Surrogate-model predictions

- bixbyite In2O3, complex of B at the In position and Be at the In position: ML-HSE (remark: shallow levels aren't counted) (+2/+1) double donor level above the valence band 0.58 eV
- monoclinic ZrO2, complex of Sr at the Zr position and a Zr vacancy: surrogate HSE (remark: shallow levels aren't counted) (-4/-6) transition level above the valence band 2.79 eV
- rutile GeO2 [P42/mnm], C on O's site next to interstitial Li: estimated HSE binding energy of the complex for neutral pair from neutral constituents (> 0 is attractive) 2.16 eV
- tetragonal HfSiO4 [I41/amd], complex of Ga at the Hf position and Mo at the Hf position: ML-estimated HSE binding energy of the complex for neutral pair from neutral constituents (> 0 is attractive) 2.95 eV
- hcp Ru, diffusion of Ru-site Cu via Ru vacancies: estimated r²SCAN migration barrier 2.08 eV
- monoclinic HfO2 [P21/c], La on Hf's site next to interstitial vanadium (V, which isn't a vacancy): surrogate HSE (remark: shallow levels aren't counted) (-1/-2) double acceptor level above the valence band 5.13 eV
- wurtzite GaN [P63mc], Fe on Ga's site next to Y on Ga's site: ML-HSE binding energy of the complex for neutral pair from neutral constituents (> 0 is attractive) 0.07 eV
- SnO [P4/nmm], Pd migration by the interstitial mechanism, tetragonal, charge +2: surrogate r²SCAN migration barrier 0.93 eV
- 4H-SiC, complex of a C vacancy and a vanadium interstitial: ML-predicted HSE (remark: shallow levels aren't counted) (+1/0) donor level above the valence band 1.85 eV
- 2H-WSe2 [P63/mmc], complex of Na at the W position and a H interstitial: ML-predicted HSE binding energy of the complex for Na(W)′′′ + H(i)^{•} -> (Na(W)-H(i))′′ (> 0 is attractive) 1.72 eV
- beta-Si3N4, complex of Se at the N position and a vanadium interstitial: ML-HSE binding energy of the complex for Se(N)^{•} + vanadium(i)^{×} -> (Se(N)-vanadium(i))^{•} (> 0 is attractive) 0.54 eV
- zincblende GaAs [F-43m], complex of Ta at the Ga position and a Cu interstitial: surrogate HSE binding energy of the complex for Ta(Ga)^{••} + Cu(i)^{•} -> (Ta(Ga)-Cu(i))^{•••} (> 0 is attractive) -0.39 eV
- diamond cubic Si [Fd-3m], interstitial Co next to interstitial Na: estimated HSE binding energy of the complex for Co(i)^{×} + Na(i)^{•} + e⁻ -> (Co(i)-Na(i))^{×} (> 0 is attractive) 0.23 eV
- wurtzite AlN, complex of Ge at the Al position and a vanadium interstitial: ML-HSE (remark: shallow levels aren't counted) (0/-1) acceptor level below the conduction band 0.9 eV
- Y2O3 [Ia-3], Sc migration by the interstitial mechanism, bixbyite, charge +3: estimated HSE migration barrier 1.68 eV
- low quartz (SiO2), complex of a Cu interstitial and a N interstitial: estimated HSE binding energy of the complex for Fermi level at the valence band maximum (> 0 is attractive) -2.52 eV
- monoclinic ordered Hf0.5Zr0.5O2 [Pc], complex of F at the O position and O on the Hf site, ordered mixed crystal: ML-HSE (remark: shallow levels aren't counted) (-4/-6) transition level above the valence band 5.34 eV
- θ-Al2O3, diffusion of Al-site Ni via Al vacancies, q=-2: ML-estimated r²SCAN migration barrier 2.88 eV
- rutile SnO2 [P42/mnm], complex of Mg at the Sn position and a Cr interstitial: surrogate HSE binding energy of the complex for neutral pair from neutral constituents (> 0 is attractive) 5.66 eV
- rocksalt TiC, diffusion of C-site Cu via C vacancies: surrogate r²SCAN migration barrier 4.09 eV
- monoclinic Ga2O3, complex of Be at the Ga position and Mo at the Ga position: estimated HSE binding energy of the complex for neutral pair from neutral constituents (> 0 is attractive) 2.5 eV
- zinc-blende ZnS [F-43m], N on S's site next to Y on Zn's site: surrogate HSE binding energy of the complex for N(S)′ + Y(Zn)^{•} -> (N(S)-Y(Zn))^{×} (> 0 is attractive) 0.97 eV
- hexagonal La2O3 [P-3m1], In on La's site next to Mo on La's site: ML-predicted HSE (remark: shallow levels aren't counted) (+1/0) donor level above the valence band 3.92 eV
- CuAu-type In0.5Ga0.5As, complex of Ge at the Ga position and Ge at the Ga position, ordered mixed crystal: ML-HSE binding energy of the complex for Ge(Ga)^{•} + Ge(Ga)^{•} -> (Ge(Ga)-Ge(Ga))^{••} (> 0 is attractive) -0.29 eV
- zincblende InP, complex of Ga at the P position and Se at the P position: ML-estimated HSE binding energy of the complex for Ga(P)^{×} + Se(P)^{•} -> (Ga(P)-Se(P))^{•} (> 0 is attractive) 0.17 eV
- Si2N2O [Cmc21], Ru migration by the interstitial mechanism, orthorhombic, charge +2: ML-r²SCAN migration barrier 0.92 eV
- zincblende ZnSe, complex of Ge at the Zn position and Ge at the Zn position: ML-estimated HSE binding energy of the complex for Ge(Zn)^{••} + Ge(Zn)^{••} -> (Ge(Zn)-Ge(Zn))^{••••} (> 0 is attractive) -1.34 eV